Estimated by a model fitted to DFT

Pnma BaI2(100) on P-43m Cu3TaS4(100) by estimated r²SCAN+rVV10 => work of separation 0.48 J/m²
cubic TiIr3(111) deposited on orthorhombic FeP2(001) by estimated r²SCAN+rVV10 (remark: this method failed a lab check: work of separation) => work of separation 4.4 J/m²
Nb(110) on Al-ended AlB2(0001) (aluminium diboride structure) by estimated r²SCAN+rVV10 (remark: this method has passed no lab check, and failed one on pairs that react) => work of separation 4.14 J/m²
Ir(001) on Zr-ended CaZrO3(010) (orthorhombic perovskite structure) by estimated r²SCAN+rVV10 (remark: this method failed a lab check: a work of adhesion's change between two substrates) => work of separation 1.84 J/m²
chalcopyrite MgGeP2(100) deposited on tetragonal LuVO4(110) by estimated r²SCAN+rVV10 => work of separation 0.94 J/m²
cubic Si(110) deposited on monoclinic Sr2B2O5(001) by estimated r²SCAN+rVV10 => work of separation 1.25 J/m²
tetragonal NbP(101) deposited on cubic CsBr(110) by estimated r²SCAN+rVV10 (remark: this method failed a lab check: work of separation) => work of separation 0.62 J/m²
P-6m2 NbN(10-11) on P21/m Ir4Si5(100) by estimated r²SCAN+rVV10 => work of separation 3.18 J/m²
orthorhombic SrHfO3(010) deposited on cubic KMgF3(100) by estimated r²SCAN+rVV10 => work of separation 2.07 J/m²
Pnma YCrO3(110) on P4/mbm RbAlF4(100) by estimated r²SCAN+rVV10 => work of separation 0.95 J/m²
P21/m HfTe3(001) on P63/m Nb3S4(11-20) by estimated r²SCAN+rVV10 => work of separation 0.33 J/m²
rhombohedral BaSnF6(10-10) deposited on cubic CaO(100) by estimated r²SCAN+rVV10 => work of separation 0.45 J/m²
hexagonal YCu5(0001) deposited on cubic ZnTe(111)A by estimated r²SCAN+rVV10 (remark: this method failed a lab check: work of separation) => work of separation 1.66 J/m²
hexagonal Ti(0001) deposited on tetragonal TaAs(001) by estimated r²SCAN+rVV10 => work of separation 5 J/m²
MgCu2-type YPt2(110) deposited on tetragonal CuInS2(110) by estimated r²SCAN+rVV10 (remark: this method failed a lab check: work of separation) => work of separation 1.9 J/m²
orthorhombic Sr2PdO3(101) deposited on rhombohedral NaInS2(10-11) by estimated r²SCAN+rVV10 => work of separation 1.29 J/m²